Values estimated by a neural network for known or invented materials.

According to ML-r2SCAN+rVV10 with HSE06 band edges, orthorhombic FeAl3Si2(001) on an α-GaF3(0001) substrate (remark: this method failed a lab check) has an n-type SBH of 1.05 eV.

According to ML-r2SCAN+rVV10 with HSE06 band edges, inverse perovskite Ti3InN(100) on a tetragonal Cu2CdGeSe4(001) substrate (remark: this method failed a lab check) has an n-type SBH of 0.34 eV.

At the ML-r2SCAN+rVV10 with HSE06 band edges level, Pnma Ru2Si(001) on R-3c LaAlO3(11-20) (remark: this method failed a lab check) shows an n-type SBH of 1.52 eV.

According to ML-r2SCAN+rVV10 with HSE06 band edges, cubic HfRu(111) on a cubic GaAs(100) substrate (remark: this method failed a lab check) has an n-type SBH of 0.83 eV.

At the ML-r2SCAN+rVV10 with HSE06 band edges level, P63/mmc AuSn(10-10) on P-3m1 SrCa2N2(0001) (remark: this method failed a lab check) shows an n-type SBH of 1.56 eV.

According to ML-r2SCAN+rVV10 with HSE06 band edges, anti-ThCr2Si2-type Gd2BiO2(001) on an orthorhombic SrSi6N8(010) substrate (remark: this method failed a lab check; 4f levels left out) has an n-type SBH of 2.11 eV.

At the ML-r2SCAN+rVV10 with HSE06 band edges level, monoclinic CuAl(11-2) on a triclinic Fe3Al2Si3(001) substrate (remark: this method failed a lab check) shows an n-type SBH of 0.81 eV.

According to ML-r2SCAN+rVV10 with HSE06 band edges, NaCl-type ErAs(100) on a SiC(110) [F-43m] substrate, lattice match 2 (remark: this method failed a lab check; 4f levels left out) has an n-type SBH of 0.66 eV.

According to ML-r2SCAN+rVV10 with HSE06 band edges, Fm-3m TaC(100) on P63/mmc InGaO3(0001) (remark: this method failed a lab check) has an n-type SBH of -0.27 eV.

According to ML-r2SCAN+rVV10 with HSE06 band edges, Pm-3m PrCd(100) on P63/mmc MoS2(0001) (remark: this method failed a lab check; 4f levels left out) has an n-type SBH of 0.51 eV.

According to ML-r2SCAN+rVV10 with HSE06 band edges, face-centered cubic Ag(111) on a tetragonal CaHI(001) substrate (remark: this method failed a lab check) has an n-type SBH of 0.97 eV.

At the ML-r2SCAN+rVV10 with HSE06 band edges level, face-centered cubic Rh(100) on a tetragonal AlInP2(100) [zincblende (110)] substrate (remark: this method failed a lab check) shows an n-type SBH of 1.00 eV.